{"formula": "monoclinic K3CaHg2Rh3F18", "sg": "C2/c", "xc": "ML-r²SCAN shifted to the HSE06 gap", "direct absorption onset at α = 1 μm⁻¹ [eV]": 3.34}